Estimated by a model fitted to DFT

crystal & method & remark & separation work [J/m²] \\
\hline
P-3m1 Ni2In3(10-10) on Cmcm CaTi2O4(001) & estimated r²SCAN+rVV10 & - & 1.6 \\
CdCl$_2$(0001) on CaCd$_2$P$_2$(0001) & estimated r²SCAN+rVV10 & - & 0.3 \\
TiSi$_2$(010) (Cmcm) on MgSe(100) & estimated r²SCAN+rVV10 & this method failed a lab check: work of separation & 1 \\
VTc(110) on BaCu$_2$Se$_2$(100) & estimated r²SCAN+rVV10 & this method failed a lab check: work of separation & 2.7 \\
LaTaO$_4$(001) on cubic ZnS(110) & estimated r²SCAN+rVV10 & - & 0.9 \\
PtF$_4$(010) on CaTe(100) & estimated r²SCAN+rVV10 & - & 2.3 \\
Ga(001) on LuIr$_2$(111) & estimated r²SCAN+rVV10 & - & 3.5 \\
BaSnO$_3$(100) on CuNbO$_3$(110) & estimated r²SCAN+rVV10 & - & 1.4 \\
Pm-3m YPt3(110) on Pm-3m Ti3InN(100) & estimated r²SCAN+rVV10 & - & 4.4 \\
LiPd(10$\bar{1}$1) on TaIr$_3$(111) & estimated r²SCAN+rVV10 & - & 3.7 \\
Cu$_3$Au(111) on WB$_2$(0001) & estimated r²SCAN+rVV10 & - & 4 \\
GeSe(100) on Mg$_2$Si(111) & estimated r²SCAN+rVV10 & - & 0.7 \\
Al(111) on LaBO$_3$(011) & estimated r²SCAN+rVV10 & this method failed a lab check: work of separation & 0.7 \\
Fm-3m SrF2(110) on Fdd2 Au2O3(010) & estimated r²SCAN+rVV10 & - & 1 \\
I-42d ZnSnAs2(110) on Fd-3m ZnCr2O4(110) & estimated r²SCAN+rVV10 & - & 1.3 \\
TiSi(001) on MgI$_2$(0001) & estimated r²SCAN+rVV10 & this method failed a lab check: work of separation & 0.4 \\
Sc$_2$Se$_3$(001) on Na$_2$PtO$_2$(011) & estimated r²SCAN+rVV10 & - & 0.8 \\
LaLuO$_3$(001) on K$_2$Te(110) & estimated r²SCAN+rVV10 & - & 0.8 \\
YB$_4$(001) on CdO(100) & estimated r²SCAN+rVV10 & this method failed a lab check: work of separation & 2.4 \\
ZrGe(001) on Zr$_5$Te$_4$(100) & estimated r²SCAN+rVV10 & - & 1.1 \\
P4/mmm NbIr(110) on I-42d CuInSe2(110) & estimated r²SCAN+rVV10 & this method failed a lab check: work of separation & 2.4 \\
Nb$_3$Te(111) on GaP(111)B & estimated r²SCAN+rVV10 & this method failed a lab check: work of separation & 3.2 \\
CoSn$_2$(100) on Al(100) & estimated r²SCAN+rVV10 & - & 1.4 \\
SrSb$_2$O$_6$(11$\bar{2}$0) on La$_2$Pd$_2$O$_5$(110) & estimated r²SCAN+rVV10 & - & 1.6 \\